Surrogate-model predictions

We ran estimated r²SCAN+rVV10 on Ag(110)/KLaO<sub>2</sub>(0001) (remark: this method failed a lab check: work of separation) and found that its separation work is 0.34 J/m^2. We ran estimated r²SCAN+rVV10 on P63/mmc Mg(0001) on P21/c Ag2SiS3(001) (remark: this method failed a lab check: work of separation) and found that its separation work is 0.71 J/m^2. We ran estimated r²SCAN+rVV10 on In(001)/MgSiN<sub>2</sub>(100) (remark: this method failed a lab check: work of separation) and found that its separation work is 1.13 J/m^2. When P63/mmc Ti2AlN(0001) on P63/mcm Sc5Ge3(0001) is calculated with estimated r²SCAN+rVV10, the separation work is 3.55 J/m^2. When Rh(111)/Li<sub>3</sub>Sb(100) is calculated with estimated r²SCAN+rVV10 (remark: this method failed a lab check: work of separation), the separation work is 2.32 J/m^2. When Nb(110)/WTe<sub>2</sub>(001) is calculated with estimated r²SCAN+rVV10, the separation work is 1.65 J/m^2. We ran estimated r²SCAN+rVV10 on Ta(110)/Tc(0001) and found that its separation work is 5.29 J/m^2. We ran estimated r²SCAN+rVV10 on PtSn<sub>2</sub>(111)/Gd<sub>2</sub>BiO<sub>2</sub>(101) and found that its separation work is 0.82 J/m^2. When BaAu<sub>2</sub>P<sub>4</sub>(111)/Sb<sub>2</sub>TeSe<sub>2</sub>(0001) is calculated with estimated r²SCAN+rVV10, the separation work is 0.6 J/m^2. We ran estimated r²SCAN+rVV10 on ScPt(111)/Ta<sub>2</sub>Se(001) and found that its separation work is 1.16 J/m^2. We ran estimated r²SCAN+rVV10 on GeS(100)/SnSb<sub>2</sub>Te<sub>4</sub>(0001) and found that its separation work is 0.32 J/m^2. When Fm-3m Th(111) on P-3m1 BaMg2Sb2(10-11) is calculated with estimated r²SCAN+rVV10 (remark: this method failed a lab check: work of separation), the separation work is 1.06 J/m^2. We ran estimated r²SCAN+rVV10 on Nb<sub>2</sub>AlC(0001)/ScSi(111) and found that its separation work is 3.88 J/m^2. When WTe<sub>2</sub>(001)/Ag<sub>2</sub>F(01-11) is calculated with estimated r²SCAN+rVV10, the separation work is 0.71 J/m^2. We ran estimated r²SCAN+rVV10 on Im-3m Li(100) on Fm-3m LuS(100) and found that its separation work is 0.88 J/m^2. We ran estimated r²SCAN+rVV10 on ScS(100)/FeNi<sub>3</sub>(111) and found that its separation work is 2.35 J/m^2.